This document contains no calculations or measurements, only machine-learned estimates of what each named method would give. Some random noise has been added.

Note that the ML-estimated HSE06 pair binding strength (energy by which the neutral pair lies below its separate neutral constituents) for a single Ru atom replacing Si as a nearest neighbour of Nb at an interstitial site in silicon is 2.0 eV.
Property: neutral-state binding energy; system: a complex of one Co atom adsorbed on the sheet and a single Al adatom at nearest-neighbour separation in monolayer MoTe2; ML-estimated HSE06 value: 2.42 eV.
For the Nb3Ge/Si(001) interface with Ge on the Si sublattice (remark: an idealized interface), the bulk-to-interface segregation energy expected from ML-estimated r2SCAN is about -0.32 eV.
The segregation energy (final minus initial energy as the dopant leaves the semiconductor interior for the best interface site) for the Ge_Si substitutional defect at the Yb/Si(111) interface (remark: an idealized interface), according to ML-estimated r2SCAN, is -0.2 eV.
Checked the ML-estimated HSE06 pairwise binding energy for a complex of In at a site normally held by Si and interstitial Na at nearest-neighbour separation in Si3N4 (remark: all defects neutral) and got 4.88 eV.
Note that the ML-estimated r2SCAN bulk-to-interface segregation energy for the Ta5Si3/Si(111) interface with an extra Cl atom between lattice sites (remark: an idealized interface) is -1.4 eV.
